Surrogate-model predictions for possibly hypothetical materials (not first-principles results)

According to ML-r²SCAN with HSE06 band edges, TiB on InAlP2(110) (remark: this method failed a lab check) has an Ec − EF at the interface of 0.97 eV. According to ML-r²SCAN+rVV10, MgNi4As3 (space group Imm2) has a predicted energy band gap of 0.00 eV. At the ML-DFT-r2SCAN level, Mo3AuPt2 (space group Imma, #74) shows a predicted energy band gap of 0.00 eV. According to ML-DD-RSH-CAM, Mg on Cu's site in AgCu2AsS4 (space group I-42m) (remark: further charges may be stable) has a trap level Et − Ev (+1/0) of 1.46 eV.